{"compound": "amorphous Y90Ti10 oxide", "method": "ML-r²SCAN+rVV10", "remark": "a learned potential made the glass", "modulus of elasticity [GPa]": 114}
{"compound": "amorphous Co69Zr25W6", "method": "ML-r2SCAN", "remark": "a learned potential made the glass; the modulus is about 15% above a fully relaxed glass's", "modulus of elasticity [GPa]": 130}
{"compound": "amorphous Si0.71Y0.22Ca0.07O0.85N0.64", "method": "ML-r²SCAN+rVV10", "remark": "a learned potential made the glass", "modulus of elasticity [GPa]": 127}
{"compound": "amorphous W86N14", "method": "ML-r2SCAN", "remark": "a learned potential made the glass; the modulus is about 15% above a fully relaxed glass's", "modulus of elasticity [GPa]": 236}
{"compound": "amorphous Ge19Si44Te21S16", "method": "ML-r²SCAN+rVV10", "remark": "a learned potential made the glass", "modulus of elasticity [GPa]": 48.7}
{"compound": "amorphous Na2O-doped BaO (2 mol% Na2O)", "method": "ML-r²SCAN+rVV10", "remark": "a learned potential made the glass", "modulus of elasticity [GPa]": 35.2}
{"compound": "amorphous ZnO-MgO-Ga2O3 (35 mol% MgO and 9.3 mol% Ga2O3, balance ZnO)", "method": "ML-r²SCAN+rVV10", "remark": "a learned potential made the glass", "modulus of elasticity [GPa]": 100}
{"compound": "amorphous HfO2-P2O5-Al2O3-ZrO2 (26.8 mol% P2O5, 14.1 mol% Al2O3 and 4.2 mol% ZrO2, balance HfO2)", "method": "ML-r²SCAN+rVV10", "remark": "a learned potential made the glass", "modulus of elasticity [GPa]": 88}
{"compound": "amorphous Ge55Se35Te10", "method": "ML-r²SCAN+rVV10", "remark": "a learned potential made the glass", "modulus of elasticity [GPa]": 34.8}
{"compound": "amorphous B0.46N0.29H0.25 (2.087 g/cc)", "method": "ML-r²SCAN+rVV10", "remark": "a learned potential made the glass", "modulus of elasticity [GPa]": 186}
{"compound": "amorphous Sb53Ge25Se22", "method": "ML-r²SCAN+rVV10", "remark": "a learned potential made the glass", "modulus of elasticity [GPa]": 34.1}
{"compound": "amorphous Ta2O5-doped SiO2 (9.9 mol% Ta2O5)", "method": "ML-r²SCAN+rVV10", "remark": "a learned potential made the glass", "modulus of elasticity [GPa]": 66}